# Surrogate-model predictions for materials that may not exist

MoCoSeO6 homobilayer
functional: ML-r2SCAN+rVV10
remark: this method failed a lab check
work of adhesion (Wad): 0.492 J/m2

Ta3TeCl7 homobilayer
functional: ML-r2SCAN+rVV10
remark: this method failed a lab check
work of adhesion (Wad): 0.242 J/m2

BePS3 homobilayer
functional: ML-r2SCAN+rVV10
remark: this method failed a lab check
work of adhesion (Wad): 0.239 J/m2

Zr5P2S4 homobilayer
functional: ML-r2SCAN+rVV10
remark: this method failed a lab check
work of adhesion (Wad): 0.374 J/m2

SnTe2Br homobilayer
functional: ML-r2SCAN+rVV10
remark: this method failed a lab check
work of adhesion (Wad): 0.289 J/m2

LuSe2S homobilayer
functional: ML-r2SCAN+rVV10
remark: this method failed a lab check
work of adhesion (Wad): 0.388 J/m2

RbSnPO3F(OH) homobilayer
functional: ML-r2SCAN+rVV10
remark: this method failed a lab check
work of adhesion (Wad): 0.491 J/m2

MgC4H2O4(H2O)2 homobilayer
functional: ML-r2SCAN+rVV10
remark: this method failed a lab check
work of adhesion (Wad): 0.573 J/m2

CrOI homobilayer
functional: ML-r2SCAN+rVV10
remark: this method failed a lab check
work of adhesion (Wad): 0.265 J/m2

TaOsS4 homobilayer
functional: ML-r2SCAN+rVV10
remark: this method failed a lab check
work of adhesion (Wad): 0.362 J/m2

PbSe2 homobilayer
functional: ML-r2SCAN+rVV10
remark: this method failed a lab check
work of adhesion (Wad): 0.336 J/m2

GeP2 homobilayer
functional: ML-r2SCAN+rVV10
remark: this method failed a lab check
work of adhesion (Wad): 0.301 J/m2

TlO(OH) homobilayer
functional: ML-r2SCAN+rVV10
remark: this method failed a lab check
work of adhesion (Wad): 0.604 J/m2

WCu2Se4 homobilayer
functional: ML-r2SCAN+rVV10
remark: this method failed a lab check
work of adhesion (Wad): 0.311 J/m2

bilayer SnSSe
functional: ML-r2SCAN+rVV10
remark: this method failed a lab check
work of adhesion (Wad): 0.252 J/m2

bilayer InGeTe3
functional: ML-r2SCAN+rVV10
remark: this method failed a lab check
work of adhesion (Wad): 0.264 J/m2

CdAlTe4 homobilayer
functional: ML-r2SCAN+rVV10
remark: this method failed a lab check
work of adhesion (Wad): 0.301 J/m2

NbCoTe2 homobilayer
functional: ML-r2SCAN+rVV10
remark: this method failed a lab check
work of adhesion (Wad): 0.372 J/m2

ScCl3 homobilayer
functional: ML-r2SCAN+rVV10
remark: this method failed a lab check
work of adhesion (Wad): 0.162 J/m2

bilayer HfNI
functional: ML-r2SCAN+rVV10
remark: this method failed a lab check
work of adhesion (Wad): 0.277 J/m2

PbBi2Zr4 homobilayer
functional: ML-r2SCAN+rVV10
remark: this method failed a lab check
work of adhesion (Wad): 0.434 J/m2

CeS3 homobilayer
functional: ML-r2SCAN+rVV10
remark: this method failed a lab check
work of adhesion (Wad): 0.326 J/m2

TiTe5 homobilayer
functional: ML-r2SCAN+rVV10
remark: this method failed a lab check
work of adhesion (Wad): 0.291 J/m2

bilayer PtNb
functional: ML-r2SCAN+rVV10
remark: this method failed a lab check
work of adhesion (Wad): 0.418 J/m2